Estimated by a model fitted to DFT

surrogate HSE06 predicts that Li substituting for Ga in the first coordination shell of substitutional Y on the Ga site in CuAu-I ordered InGaAs2 (P-4m2) (an ordered alloy) has a binding energy evaluated at the conduction band's bottom of 0.02 eV. estimated HSE06 predicts that a complex of Na substituting for Si and a vacancy on the O site in HfSiO4 (I41/amd) has a binding energy with the Fermi level at the conduction band's bottom of -1.46 eV. ML-estimated HSE06 predicts that a single Zr atom replacing Cd with the O interstitial as its nearest neighbour in zinc-blende CdTe (F-43m) has a binding energy (positive if they attract) (between neutral defects) of 0.36 eV. surrogate HSE06 predicts that the Se_O-F_i pair in alpha-quartz SiO2 (P3221) (remark: shallow levels aren't counted) has a transition level above valence band (+2/+1) of 0.36 eV. ML-HSE06 predicts that Mg occupying one Si site in the first coordination shell of I occupying one Si site in 4H-SiC (P63mc) has a fixed-charge binding energy (q = +2) of 1.52 eV. ML-estimated HSE06 gives Lu substituting for Hf and Mg substituting for Hf on neighbouring sites in monoclinic HfO2 (remark: shallow levels aren't counted) a transition level above valence band (0/-1) of 0.94 eV. surrogate HSE06 predicts that the 1NN complex of Y at a site normally held by Ga with Ca at a site normally held by Ga in β-Ga2O3 has a binding energy (positive if they attract) (between neutral defects) of 0.09 eV. ML-predicted HSE06 gives a vacancy of Ga next to a vacancy of In in crystalline InGaZnO4, with Ga and Zn ordered in rows a complex binding energy, v_Ga(-3) + v_In(-3) → v_Ga–v_In(-6) of -2.15 eV. estimated HSE06 gives a complex of interstitial F and a Mn atom at an interstitial site in silicon an energy released by the reaction F_i(+1) + Mn_i(0) → F_i–Mn_i(+1) of 1.26 eV. surrogate HSE06 predicts that the nearest-neighbour pair of interstitial H and Si on the In sublattice in bixbyite In2O3 has a binding energy (Fermi level at mid-gap) of 0.3 eV. ML-predicted HSE06 predicts that a vacancy on the Y sublattice directly beside W substituting for Y in bixbyite Y2O3 has a binding energy, neutral complex from neutral partners of 7.36 eV. ML-predicted HSE06 predicts that a single C interstitial directly beside a single Zn atom replacing Mg in rock-salt MgO (remark: shallow levels aren't counted) has a location of ε(+4/+2) above the valence band edge of 1.48 eV.